Neither calculated nor measured, every value below is a machine-learned model's estimate of what the named method would find. Some random noise has been added.

The segregation energy per atom (most stable interface position minus a position inside the semiconductor) that ML-estimated r2SCAN assigns to the Au interstitial at the Si(111) face beneath a layer of Au₃Zn (remark: an idealized interface) is -2.7 eV.
In the ML-estimated r2SCAN description of an interface between a-Ta₀.₉Nb₀.₁O₂.₅ and Si(001) containing an extra Mn atom between lattice sites (remark: an idealized interface; a learned potential made the glass), the bulk-to-interface transfer energy (dopant energy at the best interface site minus that in the semiconductor) is 0.0 eV.
For reference, the ML-estimated r2SCAN segregation energy (best interface site versus semiconductor bulk, negative values favour pile-up) for the Ru/Ge(110) heterointerface hosting Nb at an interstitial site (remark: an idealized interface) is -2.5 eV.
For B at a site normally held by Si where V₃Ge meets Si(111) (remark: an idealized interface), the segregation energy per atom (most stable interface position minus a position inside the semiconductor) at the ML-estimated r2SCAN level of theory is -1.3 eV.
For an interface between Ru and Ge(001) containing a single Ni interstitial (remark: an idealized interface), the bulk-to-interface segregation energy at the ML-estimated r2SCAN level of theory is -1.6 eV.
The ML-estimated r2SCAN functional places the segregation energy (energy change on moving the dopant from inside the semiconductor to its most stable interface site) for a single Zr interstitial at the boundary between SiGe(001) and a film of Ta₂Si (CuAl2 type) (remark: an idealized interface) at -2.91 eV.
Going by ML-estimated r2SCAN, the solute segregation energy (energy with the dopant at its preferred interface site less that with it in the semiconductor) for interstitial F sitting between the a-Nb₀.₉Ti₀.₁O₂.₄₅ film and the SiGe(001) surface (remark: an idealized interface; a learned potential made the glass) should be -1.4 eV.
The minimum segregation energy (interface minus semiconductor interior, at the most favourable site) that ML-estimated r2SCAN assigns to In occupying one Ge site in the interfacial region of Zr₂Rh/Ge(111) (remark: an idealized interface) is -0.8 eV.
Checked the ML-estimated r2SCAN dopant segregation energy (best interface site relative to the semiconductor interior, negative if the interface is preferred) for the Ti₂Pd/SiGe(001) interface with substitutional Sn on the Si site (remark: an idealized interface) and got -0.3 eV.
Property: segregation energy (minimum dopant energy over interface sites minus its energy within the semiconductor); system: the YGe/Si(110) interface with Hf at an interstitial site (remark: an idealized interface); ML-estimated r2SCAN value: -2.3 eV.
